Estimated by a model fitted to DFT

ML-estimated r²SCAN+rVV10 predicts that Sc5Si3(10-10) covered by MnAl(001) has an ideal work of separation (W_sep) of 3.2 J/m^2.
ML-estimated r²SCAN+rVV10 gives Co2FeAl(111) covered by NbAs(103) an ideal work of separation (W_sep) of 3.3 J/m^2.
ML-estimated r²SCAN+rVV10 predicts that AlN(11-20) covered by tetragonal MoO2(101) (remark: this method failed a lab check: work of separation) has an ideal work of separation (W_sep) of 3.3 J/m^2.
ML-estimated r²SCAN+rVV10 predicts that LaCuOS(101) covered by SnO2(100) has an ideal work of separation (W_sep) of 1.3 J/m^2.
ML-estimated r²SCAN+rVV10 gives AgMg(110) on FeB-type HfSi(111) (remark: this method has passed no lab check, and failed one on pairs that react) a separation work of 2.1 J/m^2.
ML-estimated r²SCAN+rVV10 predicts that AgLaOS(001) covered by BeTe(110) has an ideal work of separation (W_sep) of 0.6 J/m^2.
ML-estimated r²SCAN+rVV10 gives LaRh(001) covered by NiB(110) an ideal work of separation (W_sep) of 3.2 J/m^2.
ML-estimated r²SCAN+rVV10 gives Cmce CoGe2(111) on P6/mmm YB2(11-20) an ideal work of separation (W_sep) of 2.7 J/m^2.
ML-estimated r²SCAN+rVV10 gives ThRh3(100) covered by MgPd(110) an ideal work of separation (W_sep) of 3.1 J/m^2.
ML-estimated r²SCAN+rVV10 predicts that Y2C(0001) covered by Ta3B2(100) has an ideal work of separation (W_sep) of 3 J/m^2.
ML-estimated r²SCAN+rVV10 gives I4/mcm Ni2B(110) on I4/mmm NbPd3(112) an ideal work of separation (W_sep) of 4 J/m^2.
ML-estimated r²SCAN+rVV10 gives Ni(001) on rock salt-type KCl(110) (remark: this method failed a lab check: a work of adhesion's change between two substrates) a separation work of 0.6 J/m^2.
ML-estimated r²SCAN+rVV10 predicts that PbS(100) covered by BaHCl(101) has an ideal work of separation (W_sep) of 0.6 J/m^2.
ML-estimated r²SCAN+rVV10 predicts that rhombohedral InSe(0001) covered by Ti3Se4(10-10) (remark: this method failed a lab check: work of separation) has an ideal work of separation (W_sep) of 0.6 J/m^2.
ML-estimated r²SCAN+rVV10 gives Er(10-10) covered by Al(110) an ideal work of separation (W_sep) of 2.6 J/m^2.
ML-estimated r²SCAN+rVV10 predicts that cubic ZrO2(111) covered by Pt3Si(11-1) (remark: this method failed a lab check: work of separation) has an ideal work of separation (W_sep) of 1.1 J/m^2.